Q: What does ML-r2SCAN+rVV10 give for HgAlTiSb3 (P3m1)?
A: The magnetization M is 0.00 Bohr magnetons per atom.